formula  symmetry  theory  birefringence Δn at 589 nm
RbK3(TeO3)2  P3  ML-r2SCAN+rVV10 shifted to the HSE06 gap  0.111
orthorhombic Sc2Se2S  No. 62  ML-r2SCAN+rVV10 shifted to the HSE06 gap  0.217
Li2Pt3SnS6  P-3m1  ML-r2SCAN shifted to the HSE06 gap  0.43
orthorhombic Bi2NF3  No. 72  ML-r2SCAN shifted to the HSE06 gap  0.166
orthorhombic Y3NbCu4S9  No. 34  ML-r2SCAN shifted to the HSE06 gap  0.229
triclinic Ba4LiAlFe2Si4O16  No. 1  ML-r2SCAN+U shifted to the HSE06 gap  0.0120
monoclinic Mn2V2O5(SeO3)2  No. 11  ML-r2SCAN+U shifted to the HSE06 gap  0.223
NaH2SBi  Pmma  ML-r2SCAN+rVV10 shifted to the HSE06 gap  0.91
tetragonal MnCrIO6  No. 102  ML-r2SCAN shifted to the HSE06 gap  0.36
orthorhombic K2NdWO4(PO4)  No. 73  ML-r2SCAN shifted to the HSE06 gap  0.035
triclinic Ra3ZrSn2Pb2O13  No. 2  ML-r2SCAN shifted to the HSE06 gap  0.046
rhombohedral Sc3InO6  No. 146  ML-r2SCAN+U shifted to the HSE06 gap  0.040